# Learned estimates of DFT results for possibly hypothetical materials (not calculations)

| Formula | Theory | Remark | Barrier height ΦBn [eV] |
|---|---|---|---|
| Cmcm CrB(010) on P6₃/mmc BaAgSb(0001), lattice match 2 | ML-r2SCAN+rVV10 with HSE06 band edges | this method failed a lab check | 0.68 |
| Fm3̄m TiN(100) on P2₁/c As₂Se₃(010), lattice match 2 | ML-r2SCAN+rVV10 with HSE06 band edges | this method failed a lab check | 0.75 |
| I4/mmm TiAl₃(101) on P3̄m1 Hf₂N₂S(0001) | ML-r2SCAN+rVV10 with HSE06 band edges | this method failed a lab check | -0.05 |
| Pnma Ni₃B(010) on F4̄3m InSb(110) | ML-r2SCAN+rVV10 with HSE06 band edges | this method failed a lab check | -0.15 |
| P2₁/m Pt₆Si₅(001) on P4̄3m Cu₃TaTe₄(110) | ML-r2SCAN+rVV10 with HSE06 band edges | this method failed a lab check | 0.86 |
| P4/mbm Mo₃B₂(100) on Cmcm InPO₄(010) | ML-r2SCAN+rVV10 with HSE06 band edges | this method failed a lab check | 1.28 |
| P63/mmc NbSe2(0001) on Pnma CaZrO3(100) | ML-r2SCAN+rVV10 with HSE06 band edges | this method failed a lab check | 3.88 |
| P4/mmm TiAl(001) on I4̄2d CdSnP₂(110) | ML-r2SCAN+rVV10 with HSE06 band edges | this method failed a lab check | 0.26 |
| Fm3̄m VN(100) on P4/nmm CaHI(001) | ML-r2SCAN+rVV10 with HSE06 band edges | this method failed a lab check | 0.81 |
| Pm3̄m VRh₃(110) on P2₁/c Ba₂Bi₂O₅(101̄) | ML-r2SCAN+rVV10 with HSE06 band edges | this method failed a lab check | 0.35 |
| P4/nmm ZrSiSe(001) on F4̄3m CdS(100) | ML-r2SCAN+rVV10 with HSE06 band edges | this method failed a lab check | 1.10 |
| Pnnm PtGe₂(010) on Pca2₁ ZrO₂(100) | ML-r2SCAN+rVV10 with HSE06 band edges | this method failed a lab check | 1.21 |
| C2/m Pt3Si(110) on P21/c NdS2(100) | ML-r2SCAN+rVV10 with HSE06 band edges | this method failed a lab check; 4f levels left out | -0.17 |
| R3m NiS(101̄1) on C2/c Bi₂Se₃O₁₀(100) | ML-r2SCAN+rVV10 with HSE06 band edges | this method failed a lab check | 1.39 |
| P2₁/m MoTe₂(001) on F4̄3m LiZnN(110) | ML-r2SCAN+rVV10 with HSE06 band edges | this method failed a lab check | 1.35 |
| Pmmn RuB2(110) on Fm-3m CdF2(111), fit 3 | ML-r2SCAN+rVV10 with HSE06 band edges | this method failed a lab check | 0.39 |
| I4/mmm NbGa₃(101) on P4/nmm YOF(101) | ML-r2SCAN+rVV10 with HSE06 band edges | this method failed a lab check | 2.68 |
| P4/mmm FePd(101) on P4₂/nmc ZrO₂(100) | ML-r2SCAN+rVV10 with HSE06 band edges | this method failed a lab check | 1.64 |
| P4/mmm NbIr(101) on P4₂/mnm MgTa₂O₆(101) | ML-r2SCAN+rVV10 with HSE06 band edges | this method failed a lab check | 0.70 |
| Fm3̄m NbN(100) on Pbca ZnAs(010) | ML-r2SCAN+rVV10 with HSE06 band edges | this method failed a lab check | 0.68 |
| Fd3̄m ScNi₂(100) on P6₃/mmc InGaO₃(101̄2) | ML-r2SCAN+rVV10 with HSE06 band edges | this method failed a lab check | -0.38 |
| Pm3̄m LaSn₃(110) on P4/nbm BaAl₂Te₄(100) | ML-r2SCAN+rVV10 with HSE06 band edges | this method failed a lab check | 0.16 |
| P6₃/mmc Zr(101̄1) on Cmce KO(110) | ML-r2SCAN+rVV10 with HSE06 band edges | this method failed a lab check | 1.67 |
| Pnma Pt2Ge3(100) on Fm-3m Cs2PtCl6(110) | ML-r2SCAN+rVV10 with HSE06 band edges | this method failed a lab check | 0.57 |